Estimates for ideal, clean interfaces

Within ML-predicted r²SCAN+rVV10, a film of Ta(110) (Im-3m) on AlInP2(100) (P-4m2) [zincblende (110)] (remark: this method failed a lab check: work of separation) is found to have an interface separation energy of 2.8 J m-2.
Within ML-predicted r²SCAN+rVV10, P42/nmc ZrO2(100) on P21/m HfS3(001) is found to have an interface separation energy of 0.6 J m-2.
Within ML-predicted r²SCAN+rVV10, Al(001) on GaPO4(01−12) (berlinite structure) (remark: this method failed a lab check: a work of adhesion's change between two substrates) is found to have a work of interfacial separation per unit area of 1.2 J m-2.
a film of LuRh2(111) (Fd-3m) on PdCu3(100) (Pm-3m) was studied in ML-predicted r²SCAN+rVV10, where its interface separation energy equals 3.7 J m-2.
a film of ZrN(100) (Fm-3m) on PdGa(100) (P2_13) was studied in ML-predicted r²SCAN+rVV10, where its interface separation energy equals 1.9 J m-2.
Within ML-predicted r²SCAN+rVV10, Fd-3m YNi2(100) on Im-3m V(110) is found to have an interface separation energy of 4.1 J m-2.
a film of MgPSe3(0001) (R-3) on Ta2O5(100) (C2/c) was studied in ML-predicted r²SCAN+rVV10, where its interface separation energy equals 0.3 J m-2.
Within ML-predicted r²SCAN+rVV10, a film of NbN(10-10) (P-6m2) on Sr(0001) (P6_3/mmc) is found to have an interface separation energy of 2.2 J m-2.
a film of Nb2O5(100) (C2/c) on SrMg2Bi2(0001) (P-3m1) was studied in ML-predicted r²SCAN+rVV10, where its interface separation energy equals 0.9 J m-2.
a film of Cu(110) (Fm-3m) on Bi2TeO6(110) (Cmce) was studied in ML-predicted r²SCAN+rVV10 (remark: this method failed a lab check: work of separation), where its interface separation energy equals 1.9 J m-2.
a film of BaHCl(001) (P4/nmm) on BAs(110) (F-43m) was studied in ML-predicted r²SCAN+rVV10, where its interface separation energy equals 0.3 J m-2.
Within ML-predicted r²SCAN+rVV10, a film of Rh(100) (Fm-3m) on Ta2O5(110) (C2/c) (remark: this method failed a lab check: work of separation) is found to have an interface separation energy of 1.4 J m-2.
a film of NaF(100) (Fm-3m) on SnS2(0001) (P-3m1) was studied in ML-predicted r²SCAN+rVV10, where its interface separation energy equals 0.3 J m-2.
Within ML-predicted r²SCAN+rVV10, a film of Rh2P(111) (Fm-3m) on Bi(01-12) (R-3m) is found to have an interface separation energy of 1.8 J m-2.
Within ML-predicted r²SCAN+rVV10, a film of Zr5Ge3(10-10) (P6_3/mcm) on La2Si2O7(011) (P2_1/c) (remark: this method failed a lab check: work of separation) is found to have an interface separation energy of 1.6 J m-2.
Within ML-predicted r²SCAN+rVV10, a film of FeAl3Si2(110) (Pbcn) on C(0001) (P6_3/mmc) is found to have an interface separation energy of 0.3 J m-2.
a film of PdGa(110) (P2_13) on ZnS(110) (F-43m) was studied in ML-predicted r²SCAN+rVV10 (remark: this method failed a lab check: work of separation), where its interface separation energy equals 1 J m-2.
Within ML-predicted r²SCAN+rVV10, a film of NiSi(111) (Pnma) on CaMgC2O6(21-34) (R-3) (remark: this method failed a lab check: work of separation) is found to have an interface separation energy of 1 J m-2.
Within ML-predicted r²SCAN+rVV10, a film of Lu(0001) (P6_3/mmc) on MgBr2(0001) (P-3m1) (remark: this method failed a lab check: work of separation) is found to have an interface separation energy of 0.4 J m-2.
Pm-3m NdCd(110) on C2/m Ni3Sn4(001) was studied in ML-predicted r²SCAN+rVV10, where its interface separation energy equals 2.1 J m-2.
a film of In(110) (I4/mmm) on MoGe2(001) (Pnma) was studied in ML-predicted r²SCAN+rVV10, where its interface separation energy equals 2.5 J m-2.
Within ML-predicted r²SCAN+rVV10, a film of YZn(110) (Pm-3m) on Cu2CdSnTe4(101) (I-42m) (remark: this method failed a lab check: work of separation) is found to have an interface separation energy of 2.1 J m-2.
a film of Ti2AlC(0001) (P6_3/mmc) on Cu3Al(021) (Pmmn) was studied in ML-predicted r²SCAN+rVV10, where its interface separation energy equals 4.1 J m-2.
Within ML-predicted r²SCAN+rVV10, a film of PtGe2(010) (Pnnm) on NbIr3(100) (Pm-3m) is found to have an interface separation energy of 3.6 J m-2.
Within ML-predicted r²SCAN+rVV10, Sc(0001) on Ga2O3(100) (β-gallia structure) (remark: this method failed a lab check: a work of adhesion's change between two substrates) is found to have a work of interfacial separation per unit area of 2.4 J m-2.
a film of Ti6Ge5(011) (Ibam) on YSi(010) (Cmcm) was studied in ML-predicted r²SCAN+rVV10, where its interface separation energy equals 2 J m-2.
a film of PtCoO2(0001) (R-3m) on Pd4Se(110) (P-42_1c) was studied in ML-predicted r²SCAN+rVV10, where its interface separation energy equals 4.6 J m-2.
Within ML-predicted r²SCAN+rVV10, Pmn21 Ag3AsS4(010) on R-3m Bi2Te2Se(0001) is found to have an interface separation energy of 0.3 J m-2.
Within ML-predicted r²SCAN+rVV10, P4/mmm Ba2Nb5O9(001) on Fm-3m ThGe(100) is found to have an interface separation energy of 2 J m-2.
a film of Ag3Sn(100) (Pmmn) on SrY2O4(100) (Pnma) was studied in ML-predicted r²SCAN+rVV10 (remark: this method failed a lab check: work of separation), where its interface separation energy equals 0.7 J m-2.
Ce(111) on V2C(111) (ζ-Fe2N structure) was studied in ML-predicted r²SCAN+rVV10 (remark: this method has passed no lab check, and failed one on pairs that react), where its work of interfacial separation per unit area equals 3.3 J m-2.
Within ML-predicted r²SCAN+rVV10, Sb(0001) bonded to VN(110) (rock salt type) (remark: this method has passed no lab check, and failed one on pairs that react) is found to have a work of interfacial separation per unit area of 1.3 J m-2.